Surrogate-model predictions

When As on N's site next to As on N's site in Si2N2O in Cmc21 is calculated with ML-estimated HSE, the binding energy of the complex (positive = bound) for (As_N–As_N)²⁺ from As_N¹⁺ + As_N¹⁺ is 0.69 eV.

We ran surrogate r²SCAN on diffusion of the Se_O-V_O complex in Al₂O₃ in R-3c (corundum, charge state +2) and found that its migration barrier is 2.73 eV.

When a defect pair of a La-on-Zn substitution and vanadium at an interstitial site in cubic SZn is calculated with ML-predicted HSE (remark: shallow levels aren't counted), the donor ionization energy (1+/0) is 0.63 eV.

When the (Hf_Si + Li_Si) complex in low quartz (O₂Si) is calculated with ML-predicted HSE, the binding energy of the complex (positive = bound) for (Hf_Si–Li_Si)³⁻ from Hf_Si⁰ + Li_Si³⁻ is 0.42 eV.

We ran ML-predicted HSE on Al on Zn's site next to interstitial Mn in InGaZnO4 in P2/m (an ordered alloy) and found that its binding energy of the complex (positive = bound) for neutral pair from neutral constituents is 0.01 eV.

We ran ML-HSE on the (Na_Ga + Zn_Ga) complex in zinc blende AsGa in F-43m (remark: shallow levels aren't counted) and found that its (2-/3-) thermodynamic transition level below the conduction band edge is 0.6 eV.

When interstitial C next to interstitial N in wurtzite GaN in P63mc is calculated with ML-estimated HSE, the binding energy of the complex (positive = bound) for (Cᵢ–Nᵢ)¹⁺ from Cᵢ⁰ + Nᵢ¹⁺ is 2.82 eV.

When Hf on O's site next to interstitial N in monoclinic HfO2 in P21/c is calculated with ML-estimated HSE (remark: shallow levels aren't counted), the (2-/3-) thermodynamic transition level above the valence band edge is 4.73 eV.

When Ru migration by the interstitial mechanism in ZnTe in F-43m (zinc-blende, charge +1) is calculated with ML-r²SCAN, the migration barrier is 0.73 eV.

When the (Ta_Si + Niᵢ) complex in diamond cubic Si in Fd-3m is calculated with estimated HSE (remark: shallow levels aren't counted), the (1+/0) thermodynamic transition level above the valence band edge is 0.99 eV.

We ran estimated HSE on the (Clᵢ + Naᵢ) complex in wurtzite AlN in P6₃mc and found that its binding energy of the complex (positive = bound) for (Clᵢ–Naᵢ)⁰ from Clᵢ¹⁻ + Naᵢ¹⁺ is 0.97 eV.

We ran ML-predicted HSE on As on O's site next to a vacancy of O in bixbyite In2O3 in Ia-3 and found that its binding energy of the complex (positive = bound) for (As_O–V_O)³⁺ from As_O¹⁺ + V_O²⁺ is 0.21 eV.

When the (Sr_Zr + Crᵢ) complex in monoclinic O₂Zr is calculated with ML-HSE, the binding energy of the complex (positive = bound) for (Sr_Zr–Crᵢ)³⁻ from Sr_Zr²⁻ + Crᵢ¹⁻ is 0 eV.

We ran ML-estimated HSE on the (N_O + P_La) complex in A-La₂O₃ and found that its binding energy of the complex (positive = bound) for neutral pair from neutral constituents is 1.82 eV.

We ran estimated HSE on the (C_B + Coᵢ) complex in BN in F-43m and found that its binding energy of the complex (positive = bound) for (C_B–Coᵢ)¹⁻ from C_B¹⁻ + Coᵢ⁰ is 2.27 eV.

When the (B_C + Niᵢ) complex in diamond (C) is calculated with ML-predicted HSE, the binding energy of the complex (positive = bound) for (B_C–Niᵢ)¹⁻ from B_C¹⁻ + Niᵢ⁰ is 0.25 eV.

We ran estimated r²SCAN on interstitial Ge (Geᵢ) diffusion in MgO in Fm-3m (rock-salt, charge state -2) and found that its migration barrier is 1.16 eV.

We ran surrogate HSE on diffusion of the Ge_Sn-V_Sn complex in O₂Sn in P4₂/mnm (rutile, charge state -4) and found that its migration barrier is 2.39 eV.

When the (Y_Hf + V_Si) complex in hafnon (HfO₄Si) is calculated with surrogate HSE, the binding energy of the complex (positive = bound) for EF at the CBM is -1.14 eV.

We ran ML-estimated HSE on the (Ga_Zn + Clᵢ) complex in zinc blende SeZn (remark: shallow levels aren't counted) and found that its (2+/1+) thermodynamic transition level above the valence band edge is 0.19 eV.

When diffusion of the I_N-V_N complex in N₄Si₃ in P6₃/m (β-phase, charge state +1) is calculated with ML-r²SCAN, the migration barrier is 5.1 eV.

We ran surrogate r²SCAN on interstitial K (Kᵢ) diffusion in Ge in Fd-3m (diamond-cubic, charge state +1) and found that its migration barrier is 1.29 eV.

When the (Al_Ga + Mo_Ga) complex in β-Ga₂O₃ is calculated with ML-predicted HSE, the binding energy of the complex (positive = bound) for EF at the CBM is -0.01 eV.

We ran ML-predicted HSE on Ge on Mo's site next to Mg on Mo's site in 2H-MoS2 in P63/mmc (remark: shallow levels aren't counted) and found that its (2-/3-) thermodynamic transition level above the valence band edge is 1.2 eV.